Calculated results with some random noise added

approximate hybrid DFT (HSE06) run on wurtzite gallium nitride (P6₃mc), Sn-for-Ga substitution neighboring a Sn-for-Ga substitution (Sn_Ga–Sn_Ga) finished: binding energy of the complex (energy released on pairing) for neutral defects = -0.1 eV
approximate hybrid DFT (HSE06) run on alpha-quartz germanium dioxide, Y-for-Ge substitution neighboring a Hf-for-Ge substitution (Y_Ge–Hf_Ge) (remark: the host may rearrange around Hf_Ge–Y_Ge(+1); a lower state of Hf_Ge–Y_Ge(+1) may be missing; Y_Ge can rearrange into a lower defect; the host may rearrange around Y_Ge(+1)) finished: binding energy of the complex (energy released on pairing) for (Hf_Ge–Y_Ge)• formed from Hf_Ge× + Y_Ge• = 0.33 eV
approximate hybrid DFT (HSE06) run on hafnium oxide (HfO₂) (Pca2₁), Sr-for-Hf substitution neighboring a Sr-for-Hf substitution (Sr_Hf–Sr_Hf) finished: binding energy of the complex (energy released on pairing) for (Sr_Hf–Sr_Hf)× formed from Sr_Hf× + Sr_Hf× = 0.26 eV
approximate hybrid DFT (HSE06) run on zinc-blende ZnTe, P-for-Te substitution neighboring a Cl-for-Te substitution (P_Te–Cl_Te) finished: binding energy of the complex (energy released on pairing) for neutral defects = 2.65 eV
approximate hybrid DFT (HSE06) run on wurtzite zinc oxide (P6₃mc), Si-for-Zn substitution neighboring a Cl-for-O substitution (Si_Zn–Cl_O) finished: binding energy of the complex (energy released on pairing) for p-type limit, E_F = E_v = -1.31 eV
approximate hybrid DFT (HSE06) run on 4H-silicon carbide, Si vacancy neighboring a Cl-for-C substitution (V_Si–Cl_C) (remark: v_Si can rearrange into a lower defect) finished: binding energy of the complex (energy released on pairing) for (Cl_C–V_Si)× formed from Cl_C• + V_Si′ = 6.5 eV
approximate hybrid DFT (HSE06) run on h-boron nitride, Si-for-B substitution neighboring an O-for-N substitution (Si_B–O_N) finished: binding energy of the complex (energy released on pairing) for p-type limit, E_F = E_v = -0.78 eV
approximate hybrid DFT (HSE06) run on HfZrO4 (Pc), Ga on Hf's site next to Ta on Hf's site, an ordered alloy (remark: some electrons of Ga_Hf–Ta_Hf(-5) may be the host's own; Ga_Hf–Ta_Hf(-5) may not be converged; the host may rearrange around Ga_Hf–Ta_Hf(-5); some electrons of Ta_Hf(-3) may be the host's own) finished: binding energy of the complex (energy released on pairing) for (Ga_Hf–Ta_Hf)′′′′′ formed from Ga_Hf′′ + Ta_Hf′′′ = -0.52 eV
approximate hybrid DFT (HSE06) run on monoclinic zirconia, Mg-for-Zr substitution neighboring a La-for-Zr substitution (Mg_Zr–La_Zr) (remark: the host may rearrange around La_Zr–Mg_Zr(+1); a lower state of La_Zr–Mg_Zr(+1) may be missing; the host may rearrange around Mg_Zr(+1)) finished: binding energy of the complex (energy released on pairing) for (La_Zr–Mg_Zr)• formed from La_Zr× + Mg_Zr• = 1.24 eV
approximate hybrid DFT (HSE06) run on IGZO (InGaZnO₄) (P2/m), Sn-for-Ga substitution neighboring a Li-for-Zn substitution (Sn_Ga–Li_Zn), ordered alloy structure finished: binding energy of the complex (energy released on pairing) for (Li_Zn–Sn_Ga)•• formed from Li_Zn• + Sn_Ga• = -0.38 eV
approximate hybrid DFT (HSE06) run on c-indium oxide, Mo-for-In substitution neighboring a Ge-for-In substitution (Mo_In–Ge_In) finished: binding energy of the complex (energy released on pairing) for neutral defects = -1.05 eV
approximate hybrid DFT (HSE06) run on alpha-quartz silica, Na in an interstitial position neighboring a N-for-O substitution (Naᵢ–N_O) finished: binding energy of the complex (energy released on pairing) for (N_O–Naᵢ)× formed from N_O′ + Naᵢ• = 1.98 eV